Values estimated by a neural network for possibly hypothetical materials (not first-principles results)

With ML-r2SCAN, we obtain for TiNi15Al4 (#123) an estimated energy band gap of 0.00 eV.